Estimates for ideal, clean interfaces

Q: What does ML-r2SCAN+rVV10 give for P-62m Pt2Ge(10-11) deposited on I4_1md NbAs(001)?
A: The ideal work of separation is 3.96 J/m^2.

Q: What does ML-r2SCAN+rVV10 give for Pm-3m HoTl(111) on Pm-3m MgPd(111)?
A: The ideal work of separation is 2.63 J/m^2.

Task: estimate the ML-r2SCAN+rVV10 result for Im-3m Ta(111) on P63/mmc PdTe(10-11).
Answer: ideal work of separation 3.62 J/m^2

Q: What does ML-r2SCAN+rVV10 give for P6/mmm LaZn5(0001) deposited on Pm-3m ZrIr3(111)?
A: The ideal work of separation is 4 J/m^2.

Task: estimate the ML-r2SCAN+rVV10 result for P6_3mc MoN(11-20) deposited on Cmcm LaRh(001).
Answer: ideal work of separation 2.79 J/m^2

Task: estimate the ML-r2SCAN+rVV10 result for P6/mmm VB2(10-12) on Fm-3m Fe3Al(100).
Answer: ideal work of separation 5.51 J/m^2

Task: estimate the ML-r2SCAN+rVV10 result for P6/mmm ThIr5(10-10) on Cmce Bi2TeO6(010) (remark: this method failed a lab check: work of separation).
Answer: ideal work of separation 3.37 J/m^2

Q: What does ML-r2SCAN+rVV10 give for I4_1/amd CaCrO4(101) deposited on Fddd RuAl2(111)?
A: The ideal work of separation is 2.12 J/m^2.